Estimates, from a fitted model

Columns: ML-estimated optical dielectric constant; ML-estimated atomic volume [Å³]
Ga<sub>0.41</sub>In<sub>0.59</sub>P: 9.2, 23.2
AlNiLa<sub>3</sub>S<sub>7</sub>: 5.8, 22.4
RhBr<sub>3</sub>: 6.1, 25.5
Fe0.07Mg0.93O: 3.09, 9.47
H2Se: 3.33, 17.22
GaRbO<sub>2</sub>: 2.90, 16.41
GaLaF<sub>6</sub>: 2.29, 13.23
Yb<sub>2</sub>Te<sub>3</sub>: 11.0, 31.7
Mo<sub>0.99</sub>V<sub>0.01</sub>Se<sub>2</sub>: 13.7, 20.1
InLiP<sub>2</sub>O<sub>7</sub>: 2.63, 12.18
Pr0.95Gd0.05P3O9: 2.68, 13.47
Na<sub>0.5</sub>Si<sub>0.2</sub>Ge<sub>0.8</sub>Pb<sub>1.75</sub>S<sub>4</sub>: 7.2, 24.6
Na<sub>5</sub>GeP<sub>3</sub>: 6.4, 22.9
Ba7BiO12: 3.90, 18.06
K3Tm4FeO9: 3.59, 14.85
Ni1.03Se1.96S0.04: 15.3, 17.68